Please note that all values here are machine-learned estimates of the indicated method's results, not actual calculations or measurements. Some random noise has been added.

For the Sc_i defect at the Sn (white tin)/Si(111) interface (remark: an idealized interface), the best-site segregation energy at the ML-predicted r2SCAN level of theory is -1.8 eV.
For the Cu(001)/ZrO2-ended cubic perovskite-type BaZrO3(001) interface with Ti at an areal density of 8.0 nm^-2 (remark: not checked against measurements), the ML-predicted r2SCAN impurity-modified work of separation is 2.2 J/m2.
The short answer is that the ML-predicted HSE06 neutral binding energy (referenced to the two isolated neutral defects, positive if pairing is favoured) for an extra Ta atom on the monolayer and a single B adatom in adjacent positions in the monolayer MoS2 lattice is 3.0 eV.
Entry for the defect in silicon made by adding an interstitial Pd atom to the N2V cluster (remark: all defects neutral): ML-predicted HSE06 interstitial trapping energy = 2.9 eV.
At the ML-predicted r2SCAN+rVV10 level, the relaxed film-substrate work of separation for the Co(0001)/La2O3(0001) (A-type sesquioxide structure) interface after the addition of H at a coverage of 0.43 ML (remark: this method failed a lab check: a work of adhesion's change between two substrates) is 0.9 J/m².
The binding energy (cost of moving the two defects far apart, all species neutral) obtained with ML-predicted HSE06 for an empty N lattice site in the first coordination shell of a single Sn atom replacing Si in orthorhombic Si2N2O is 3.35 eV.
In the case of Eu on Si(001) with Na at an interstitial site at the interface (remark: an idealized interface), the interface segregation energy from ML-predicted r2SCAN is about -1.8 eV.
[ML-predicted r2SCAN] The relaxed film-substrate work of separation for the Ru(0001)/rutile-type OsO2(110) junction incorporating 6.6e14 H atoms per square centimetre (remark: not checked against measurements) is about 1.1 J/m².
The relaxed work of separation for Na(110) on TaN-ended ε-TaN-type TaN(0001) with 2.1 atoms of F per square nanometre trapped beneath the film (remark: not checked against measurements), according to ML-predicted r2SCAN, is 1.5 J/m².
We report the ML-predicted r2SCAN segregation energy per atom (most stable interface position minus a position inside the semiconductor) for a substitutional P atom at the boundary between Si(111) and a film of Ga (remark: an idealized interface) as -0.8 eV.
We consider a defect pair in ZnO with Fe at an interstitial site next to one Ta atom in an interstitial position, for which the ML-predicted HSE06 neutral-state binding energy is about 1.4 eV.
Applied to α-MoB-type WB(112) coated with Cr(110), with a sheet density of 6.5e14 Cr atoms per cm² at the boundary (remark: this method has passed no lab check, and failed one on pairs that react), ML-predicted r2SCAN+rVV10 gives the relaxed film-substrate work of separation as about 3.54 J/m².
